* ScHf4P5 (space group I4/mmm): ML-r²SCAN plasma frequency ωp 5.99 eV